Estimates, from a fitted model

# ML-estimated C_11 [GPa]; ML-estimated volume modulus [GPa]; ML-estimated thermal conductivity [W/(m K)]; ML-estimated point of fusion [K]; ML-estimated elastic modulus [gigapascals]
Tb4Ni2B14C is 430 190 27 2381 356
FeBi2O4 is 80 55 1.9 1196 67
NaGaGeO4 (R-3, #148) is 90 60 4.1 1367 66
NaLiSeO4 is 67 38.0 2.0 880 54
Mo3Sb3.74Ta3.26 is 250 160 10 2026 193
Ni0.75Fe0.25Ge is 220 147 19 1114 170
Cu0.24Fe0.76 is 160 125 39 1350 139
K2SeI6 is 19 14.0 0.50 658 14.7
LiMo2 is 230 137 37 1585 144
Rb3EuCl6 is 30 16.4 1.1 979 19.1
Cr4Fe5Te8Pt3S9 is 80 49.1 1.9 1201 70
WSe1.96Te0.019S0.001 is 200 51 26 1651 89
Ir0.84Ru0.06Co0.006Os0.094 is 564 342 80 2463 521
Co0.185Zn0.555Fe0.18Mg0.08Al2O4 is 290 214 6.8 2022 263
V3B (Pm-3n, #223) is 380 219 30 2258 322
Zr0.9Hf0.1 is 140 93 17 1903 102
Lu2N3 is 300 168 6.6 2032 241
CsZnCl3 is 25 13.7 0.61 635 17.7
CrIrPt is 440 260 37 2125 381
W3Sb2.68Se4.32 is 120 53 3.2 1484 69
In5Rh8 is 240 171 21 1643 164
Mn8N5 (I-43m, #217) is 260 142 14 1601 225
Br8CdK6 is 30 15.1 0.8 843 19.7
Ta0.97Fe0.03 is 270 203 32 2829 183